Q: What does ML-LDA give for AuTh (210) [Fm-3m]?
A: The work function is 3.52 eV.

Q: What does ML-DD-RSH-CAM give for a Te-site vacancy (VTe) in MoTeSe [P-3m1] (remark: further charges may be stable)?
A: The transition level above valence band (+1/0) is 0.28 eV.

Task: estimate the ML-HSE06 with spin–orbit coupling result for the InxGa1−xAs (x = 0.75)/InAs1−xSbx (x = 0.125) interface on InP(001) (remark: this method failed a lab check).
Answer: electron barrier from the first layer into the second -0.04 eV

Task: estimate the ML-r2SCAN result for F-doped Pt at 900 K.
Answer: free energy of segregation to grain boundaries -0.57 eV

Task: estimate the ML-r2SCAN with HSE06 band edges result for a Cr3Si/c-BN(001) Schottky contact (remark: this method failed a lab check).
Answer: electron barrier 3.26 eV

Q: What does ML-r2SCAN give for a ScSb/Ga2AsSb(001) Schottky contact?
A: The interface energy is 0.50 J/m².

Task: estimate the ML-HSE06 result for MgYDySe4 [P1].
Answer: formation energy -1.92 eV/atom

Q: What does ML-r2SCAN with HSE06 band edges give for substitutional C on the O site (CO) in SrS2O7 [Pa-3] (remark: further charges may be stable)?
A: The transition level above valence band (+1/0) is 3.09 eV.

Q: What does ML-r2SCAN give for Ga-doped Ru at 600 K?
A: The free energy of segregation to grain boundaries is -0.53 eV.

Task: estimate the ML-r2SCAN+rVV10 result for Au2La8CsGe2As5S2 [P-3m1].
Answer: bulk modulus 63 GPa

Q: What does ML-r2SCAN+rVV10 give for PtAs2 [Pa-3]?
A: The formation energy is -0.60 eV/atom.

Task: estimate the ML-r2SCAN result for a TaTi gate electrode on Al2O3, with 4.5 O/nm² at the interface (remark: a learned potential made the glass).
Answer: unrelaxed work of separation 2.70 J/m²

Task: estimate the ML-r2SCAN result for Nb14Ti3O34 [Cm].
Answer: formation energy -2.88 eV/atom

Q: What does ML-r2SCAN give for Zn5Eu (21-30) [P6/mmm]?
A: The work function is 3.61 eV.

Task: estimate the ML-r2SCAN result for the (11-21) surface of ScCuGe [P-62m].
Answer: adsorption energy of H2O by r2SCAN -1.21 eV

Q: What does ML-r2SCAN give for amorphous Ge56Sb4Te40 (remark: a learned potential made the glass)?
A: The static dielectric constant is 30.0.

Q: What does ML-r2SCAN give for AgZr2C [R-3m]?
A: The plasma frequency is 3.40 eV.

Task: estimate the ML-r2SCAN, quasi-harmonic to first order result for PtPd [P63/mmc].
Answer: mean linear thermal expansion at 300 K by r2SCAN 11.0 10⁻⁶/K

Task: estimate the ML-r2SCAN with HSE06's shift result for melt-quenched amorphous Si0.76Al0.13Sr0.11O0.661N0.776 (remark: a learned potential made the glass; this method failed a lab check).
Answer: predicted Tauc gap 4.99 eV

Task: estimate the ML-r2SCAN+rVV10 result for the (001) surface of CuInAs4O8 [P-42m] (from the bulk band edges).
Answer: ionization potential 4.79 eV

Q: What does ML-r2SCAN give for the (2-1-12) surface of Ta2AsPd4C2 [P312]?
A: The work function is 4.51 eV.

Q: What does ML-r2SCAN give for AgH16C18S4N7 [P1] (remark: without LO-TO splitting)?
A: The highest zone-center phonon is 3371 cm-1.

Q: What does ML-r2SCAN+U give for Na5CrP2O8F2 [P-3]?
A: The electron effective mass is 15.7 m_e.

Q: What does ML-r2SCAN give for MgSrAsH [P4/nmm]?
A: The electron effective mass is 0.42 m_e.

Q: What does ML-r2SCAN+rVV10 give for melt-quenched amorphous 85ZrO2-15SiO2 (mol%) (remark: a learned potential made the glass)?
A: The Young's modulus is 128 GPa.

Task: estimate the ML-r2SCAN+rVV10 result for amorphous S25Sb30Te45 (remark: a learned potential made the glass).
Answer: Young's modulus 20.1 GPa

Task: estimate the ML-r2SCAN result for As in dilute solid solution in bcc Cr.
Answer: heat of solution from its element 0.46 eV

Task: estimate the ML-r2SCAN result for Hg2Co [Cmcm].
Answer: bulk modulus 69 GPa

Task: estimate the ML-r2SCAN result for Ba in dilute solid solution in Hf [P63/mmc].
Answer: heat of solution from its element 3.07 eV

Task: estimate the ML-r2SCAN with HSE06 band edges result for the B interstitial (B_i) in InSc3S6 [R3] (Δμ at the growth limit of lowest defect ΔHf) (remark: further charges may be stable).
Answer: formation energy with Fermi level in mid gap 0.98 eV

Q: What does ML-r2SCAN with HSE06 band edges give for a Zr5Pb3/ZnSe(110) Schottky contact (remark: this method failed a lab check)?
A: The electron barrier is 0.50 eV.

Task: estimate the ML-r2SCAN result for Zr4InC2P [P-6m2].
Answer: shear modulus 96 GPa